Surrogate-model predictions

ML-r²SCAN+rVV10 gives cubic LaSb (100) deposited on rock-salt ThGe (100) a work of separation of 1.13 J/m².

ML-r²SCAN+rVV10 predicts that hexagonal Sc5Si3 (0001) deposited on NaCl-type InTe (111) has a work of separation of 2.56 J/m².